Approximate values from a learned model:

Calculations on Li3Co12Ag14As37 in Pcca, orthorhombic with ML-DFT (r2SCAN) yield a predicted band-gap energy of 0.0 eV. With ML-DFT (r2SCAN), we obtain for melt-quenched amorphous ZnO-Ga2O3 (molar ratio 81.7:18.3) (remark: a learned potential made the glass) a zero-frequency dielectric constant of 12. Calculations on melt-quenched amorphous Al2O3-B2O3-Nb2O5-Ta2O5 (molar ratio 46:23:19:12) with ML-r²SCAN+rVV10 (remark: a learned potential made the glass) yield a formation energy of -2.9 eV atom⁻¹. Calculations on Rb3CdCl5 in I4/mcm, tetragonal with ML-r²SCAN+U+rVV10 yield a bulk elastic modulus of 17 GPa. With ML-r²SCAN+rVV10, we obtain for Cs3Co2Sb19Te10S9 in P2, monoclinic an E_form of -0.3 eV atom⁻¹. Calculations on amorphous Zr34Al27La27Ni12 oxide with ML-r²SCAN+rVV10 (remark: a learned potential made the glass) yield a gravimetric density of 5.2 g/cm³. With an ML model of a learned potential, we obtain for melt-quenched amorphous Se86S14 a specific mass of 3.8 g/cm³. With ML-r²SCAN+rVV10, we obtain for amorphous H42Sb22N25O11 at 2.298 g/cm³ (remark: a learned potential made the glass) a modulus of elasticity of 70 GPa.